Learned estimates of DFT results for possibly hypothetical materials:

Within ML-HSE06 hybrid DFT, amorphous S55Y29Ta16 oxynitride with 12% N (remark: a learned potential made the glass) is found to have a predicted Eg (with band tails) of 4.31 eV. melt-quenched amorphous GeTeSe (atomic ratio Ge:Te:Se = 37:14:49) was studied in ML-r2SCAN+D3 (remark: a learned potential made the glass), where its predicted bandgap without tail states equals 1.35 eV. Within ML-r2SCAN meta-GGA, melt-quenched amorphous Si₂₅.₈Ta₄.₃La₃O₆₆.₉ (remark: a learned potential made the glass) is found to have a predicted Eg (with band tails) of 4.21 eV. amorphous As69Y17Mg14 oxide was studied in ML-r2SCAN meta-GGA (remark: a learned potential made the glass), where its predicted Eg (with band tails) equals 3.51 eV. Within ML-r2SCAN+D3, melt-quenched amorphous GeSiSbS (atomic ratio Ge:Si:Sb:S = 11:9:18:62) (remark: a learned potential made the glass) is found to have a predicted bandgap without tail states of 2.26 eV. Within ML-r2SCAN+D3, amorphous Ge19Sb35Te21S25 (remark: a learned potential made the glass) is found to have a predicted bandgap without tail states of 1.16 eV. melt-quenched amorphous La₂₁.₂Sn₁₉.₆O₃₅.₅N₂₃.₇ was studied in ML-HSE06 hybrid DFT (remark: a learned potential made the glass), where its predicted Eg (with band tails) equals 2.91 eV. Within ML-HSE06 hybrid DFT, amorphous Al39Ge34La27 oxide (remark: a learned potential made the glass) is found to have a predicted Eg (with band tails) of 5.14 eV. Within ML-HSE06 hybrid DFT, melt-quenched amorphous GaTeS (atomic ratio Ga:Te:S = 10:65:25) (remark: a learned potential made the glass) is found to have a predicted bandgap without tail states of 1.28 eV. amorphous Y58Ta20Al16Si6 oxide was studied in ML-r2SCAN meta-GGA (remark: a learned potential made the glass), where its predicted Eg (with band tails) equals 4.13 eV. Within ML-r2SCAN+D3, a-GaGeAs (atomic ratio Ga:Ge:As = 70:17:13) (remark: a learned potential made the glass) is found to have a predicted bandgap without tail states of 1.62 eV. Within ML-HSE06 hybrid DFT, melt-quenched amorphous Y₁₈.₄Si₁₁.₆Mg₁₀.₃Ti₂.₆O₃₉.₅N₁₇.₇ (remark: a learned potential made the glass) is found to have a predicted Eg (with band tails) of 3.71 eV. Within ML-r2SCAN+D3, melt-quenched amorphous GeAsTe (atomic ratio Ge:As:Te = 28:5:67) (remark: a learned potential made the glass) is found to have a predicted bandgap without tail states of 0.92 eV. Within ML-HSE06 hybrid DFT, amorphous Si92Y8 oxynitride with 17% N (remark: a learned potential made the glass) is found to have a predicted Eg (with band tails) of 4.86 eV. Within ML-HSE06 hybrid DFT, amorphous Ge34Ga8As4S32Te22 (remark: a learned potential made the glass) is found to have a predicted bandgap without tail states of 1.76 eV. amorphous P35Si13S52 was studied in ML-HSE06 hybrid DFT (remark: a learned potential made the glass), where its predicted bandgap without tail states equals 3.07 eV.